Crystal	Functional	Remark	Estimated Tauc gap [eV]
non-crystalline (SiO2)0.726(La2O3)0.197(Al2O3)0.076	ML-r2SCAN with HSE06's shift	a learned potential made the glass; this method failed a lab check	6.5
amorphous Ag20Ge27Si15S38	ML-r2SCAN with HSE06's shift	a learned potential made the glass; this method failed a lab check	0.8
amorphous Si33Ga21Te46	ML-r2SCAN with HSE06's shift	a learned potential made the glass; this method failed a lab check	1.0
non-crystalline Ge9Si39As16Te36 (at.%)	ML-r2SCAN with HSE06's shift	a learned potential made the glass; this method failed a lab check	0.9
amorphous Si82Zr10Hf8 oxide	ML-r2SCAN with HSE06's shift	a learned potential made the glass; this method failed a lab check	6.1
non-crystalline (Al2O3)0.538(TiO2)0.338(ZrO2)0.123	ML-r2SCAN with HSE06's shift	a learned potential made the glass; this method failed a lab check	4.4
non-crystalline (Al2O3)0.86(Nb2O5)0.14	ML-r2SCAN with HSE06's shift	a learned potential made the glass; this method failed a lab check	4.5
non-crystalline Al0.49Zr0.33Ti0.18O1.191N0.376	ML-r2SCAN with HSE06's shift	a learned potential made the glass; this method failed a lab check	3.6